Estimates, from a fitted model

ML-estimated band gap energy [eV]:
Ga9AgS14 | 2.86
NaGeB$_6$ | 2.16
phosphorus pentasulfide (P$_2$S$_5$) | 3.08
Zn$_{1.69}$Cu$_{1.28}$As$_{1.92}$Bi$_{0.08}$O$_8$ | 2.93
Lu2NbB2O8Cl | 3.95
Cs$_6$PBrO$_5$ | 3.80
Er$_{0.01}$Lu$_{2.99}$Ga$_5$O$_{12}$ | 4.94
Cs$_3$V$_5$Te$_{14}$ | 0.20